These calculated values have been blurred a little, so none is exact

Si2N2O, interstitially diffusing Au in the +1 charge state, orthorhombic; approximate r2SCAN; rate-limiting migration barrier (along [0 0 1]) 0.34 eV
GeO2 (P3121), N migration by the vacancy mechanism, α-quartz, on O's site, paired with a vacancy of O, charge -1; approximate r2SCAN (remark: At the highest saddle the closed shell isn't the lowest electronic state); migration energy (in all three dimensions) 3.19 eV